Machine-learning estimates for real and hypothetical materials:

Fm-3m Cu(111) on R3m BaTiO3(11-20)
functional: ML-r2SCAN+rVV10 with HSE06 band edges
remark: this method failed a lab check
n-type SBH: 0.24 eV

CoGa(110) deposited on LiBr(110), fit 3
functional: ML-r2SCAN+rVV10 with HSE06 band edges
remark: this method failed a lab check
n-type SBH: 2.89 eV

NbSe₂(0001) deposited on CuRhO₂(10-14)
functional: ML-r2SCAN+rVV10 with HSE06 band edges
remark: this method failed a lab check
n-type SBH: 1.27 eV

Nb₂Se₃(10-1) deposited on SrCu₂O₂(100)
functional: ML-r2SCAN+rVV10 with HSE06 band edges
remark: this method failed a lab check
n-type SBH: 2.24 eV

WC(10-10) deposited on MgSb₂O₆(001)
functional: ML-r2SCAN+rVV10 with HSE06 band edges
remark: this method failed a lab check
n-type SBH: 0.48 eV

Fm-3m ZrN(100) on P3221 SiO2(01-11)
functional: ML-r2SCAN+rVV10 with HSE06 band edges
remark: this method failed a lab check
n-type SBH: 2.57 eV

Fe(110) deposited on ErAuSn(110)
functional: ML-r2SCAN+rVV10 with HSE06 band edges
remark: this method failed a lab check; 4f levels left out
n-type SBH: 0.10 eV

NdSe(100) deposited on KNdTe₂(0001)
functional: ML-r2SCAN+rVV10 with HSE06 band edges
remark: this method failed a lab check; 4f levels left out
n-type SBH: 1.14 eV